Formula; Symmetry; System; Theory; Remark; Result
hexagonal Al4C4Si; P63mc; vacancy-mediated Al self-diffusion, ion charge: 3, path: the easiest; ML-r2SCAN on a learned potential's paths; -; migration energy ΔE_m 1.3 eV
cubic Ac(111) covered by cubic Nb(110); -; -; ML-r2SCAN+rVV10; this method failed a lab check; interfacial work of separation 2.4 J m-2
trigonal AgCsF6Tc(10-11) surface; P-31c; -; ML-r2SCAN+rVV10; -; VBM depth below vacuum 5.6 eV
Cd0.75Mg0.25S0.4375Se0.5625/ZnTe interface on GaSb(001); -; -; ML-HSE06 + SOC; this method failed a lab check; valence band offset of Cd0.75Mg0.25S0.4375Se0.5625 with respect to ZnTe -1.1 eV
orthorhombic CaO4Sc2; Cmcm; -; ML-r2SCAN meta-GGA; -; high-frequency relative permittivity 4.2
tetragonal Mo5Si3(110)/cubic ZnSe(110); -; -; ML-r2SCAN+rVV10 with HSE06 band edges; this method failed a lab check; barrier height Φ_Bn 0.6 eV
tetragonal YPO4(110)/tetragonal ZnF2(100) heterojunction; -; -; ML-r2SCAN+rVV10 with HSE06 band edges; -; valence band offset of YPO4 with respect to ZnF2 1.2 eV
cubic Cu(100) covered by orthorhombic LaLuO3(100), coincidence cell 3; -; -; ML-r2SCAN+rVV10; this method failed a lab check; interfacial work of separation 1.5 J m-2